ML-r²SCAN+rVV10 predicts that C₁₄H₈Mn₂B₁₂Mo (space group I222, No. 23) has a splitting between the top valence band and the next same-spin band of 0.06 eV.

ML-DFT (r2SCAN) predicts that Ta₂SbIr (space group P4/mmm, No. 123) has a √⟨v_F²⟩ of 4.9 ×10⁵ m/s.

ML-r²SCAN+U and HSE06 gives Ca2ScVO6 (space group Pca21) an electronic contribution to the polarizability of 15 Å³ per formula unit.

ML-DFT (r2SCAN) predicts that BaSr6Mg2 (space group C2/m) has an elastic stiffness C44 of 9 GPa.

ML-hybrid DFT (HSE06) gives MgAgSb₄Te₅ (space group P3, No. 143) a predicted Eg^SOC of 0.1 eV.

ML-DFT (r2SCAN) gives Co2Au2Se5 (space group I4/m) a cohesive energy (E_coh) of 3.4 eV atom⁻¹.

ML-hybrid DFT (HSE06) predicts that a (1 0 1) slab of InGaSb₂ (space group I4̄2d, No. 122) (from the bulk band edges) has an electron affinity χ of 4.1 eV.

ML-r²SCAN shifted to the HSE06 gap gives CsAlTiO₄ (space group Imm2, No. 44) a refractive index in the long-wavelength limit of 1.7.

ML-DFT (r2SCAN) gives RhSbS (space group P2₁3, No. 198) a total infrared absorption intensity of 747 km/mol.

ML-DFT (r2SCAN) gives Gd₈Al₁₃Cr₃GaO₄₂ (space group Cc, No. 9) a bulk modulus of 168 GPa.

ML-DFT (PBEsol) predicts that Ca₅LuSi₃ (space group Imm2, No. 44) has an electronic density of states at the Fermi level N(EF) of 0.42 per eV per atom.

ML-DFT (r2SCAN) gives Ca₅RhPd₄ (space group P4/mmm, No. 123) an elastic stiffness C13 of 49 GPa.

ML-DFT (r2SCAN) predicts that FeBe₃ (space group P2₁/m, No. 11) has a real relative permittivity (n² − k²) at 633 nm of 2.

ML-DFT (r2SCAN) gives La₂RhCu (space group P2₁/m, No. 11) a CIE 1976 lightness of 78.

ML-r²SCAN+rVV10 gives the TiAl-terminated antiperovskite-type Ti₃AlN(001)/Bi(0001) interface (remark: this method failed a lab check) a Young–Dupré contact angle of 0 degrees.

ML-DFT (r2SCAN) gives Hf₂Be₃ (space group Cmcm, No. 63) a volume per atom of 14 A^3/atom.

ML-r²SCAN + spin-orbit coupling gives Ca₆Ta₂O₁₁ (space group P1, No. 1) a r2SCAN band gap with spin-orbit coupling of 4.5 eV.

ML-hybrid DFT (HSE06) gives the (0001) surface of NaMgGaF6 (space group P-31c) (from the bulk band edges) an electron affinity χ of 1.1 eV.

ML-HSE06 + spin-orbit coupling gives the In₀.₈₁₂₅Al₀.₁₈₇₅P/Al₀.₆₂₅Ga₀.₃₇₅As₀.₆₈₇₅Sb₀.₃₁₂₅ interface on InP(001) a predicted Eg(Al₀.₆₂₅Ga₀.₃₇₅As₀.₆₈₇₅Sb₀.₃₁₂₅) of 1.5 eV.

ML-hybrid DFT (HSE06) predicts that C₂Ag₃N₅O₂ (space group P2₁2₁2₁, No. 19) has a predicted min. direct gap of 3.5 eV.

ML-hybrid DFT (HSE06) predicts that CsPaS3 (space group R3m) has a predicted min. direct gap of 2.4 eV.

ML-DFT (r2SCAN) predicts that Zn₂Tb₂O₅ (space group R3m, No. 160) has a longitudinal piezoelectric e constant maximised over direction of 0.2 C/m².

ML-DFT (r2SCAN) gives Y6SeO12 (space group R-3) a ZPVE of 65 meV per atom.

ML-r²SCAN+U predicts that K₃Ni₂SbO₆ (space group P6₃22, No. 182) has a glass limit of κ_lat of 1.3 W/(m K).